formula; space group; theory; result
monoclinic InRuGe3; C2/m, no. 12; ML-r2SCAN meta-GGA; Drude plasma frequency 2.72 eV
CaRuSn4; I4/mcm; ML-r2SCAN meta-GGA; Drude plasma frequency 2.14 eV
hexagonal ZnCuBa2; P6_3/mmc, no. 194; ML-r²SCAN+rVV10; Drude plasma frequency 3.08 eV
trigonal In3Ge2; P-3m1, no. 164; ML-r2SCAN meta-GGA; Drude plasma frequency 5.61 eV
tetragonal Co4NdB4; P4_2/n, no. 86; ML-r2SCAN meta-GGA; unscreened plasma frequency ω_p from the r²SCAN functional 1.64 eV
orthorhombic Ag3Fe4Zn8Al3Sr3; Immm, no. 71; ML-r2SCAN meta-GGA; Drude plasma frequency 2.74 eV
monoclinic Ir3SrP2; C2/m, no. 12; ML-r2SCAN meta-GGA; Drude plasma frequency 2.42 eV
orthorhombic Ba2SbTeSe5; Cmc2_1, no. 36; ML-r²SCAN+rVV10; Drude plasma frequency 2.62 eV
tetragonal RhPd6IrTl8; P4mm, no. 99; ML-r2SCAN meta-GGA; Drude plasma frequency 3.92 eV
monoclinic ZnCu3Pd2; C2/m, no. 12; ML-r2SCAN meta-GGA; Drude plasma frequency 6.07 eV
tetragonal HfZr2TePdRu; I4mm, no. 107; ML-r2SCAN meta-GGA; Drude plasma frequency 3.19 eV
hexagonal InTa4C2S; P-6m2, no. 187; ML-r2SCAN meta-GGA; Drude plasma frequency 4.83 eV